Task: estimate the ML-r2SCAN result for Tm3Ni6Si2 [Im-3m] (remark: 4f levels left out).
Answer: estimated band-gap energy 0.00 eV

Task: estimate the ML-r2SCAN result for FrAuO₂ [#194].
Answer: estimated band-gap energy 2.08 eV

Q: What does ML-r2SCANh give for Hf4NbN5 [P63/mmc]?
A: The estimated band-gap energy is 0.00 eV.

Q: What does ML-TASK give for SrGa₂B₂O₇ [#63]?
A: The estimated band-gap energy is 6.24 eV.